# Surrogate-model predictions for materials that may not exist

ML-r²SCAN with hybrid band edges predicts that the amorphous Tm$_{0.7}$Si$_{0.3}$O$_{1.41}$N$_{0.16}$/1L-WSe$_{2}$ interface (remark: a learned potential made the glass; this method failed a lab check; 4f levels left out) has a CBO (Tm$_{0.7}$Si$_{0.3}$O$_{1.41}$N$_{0.16}$ − WSe$_{2}$) of 2.3 eV.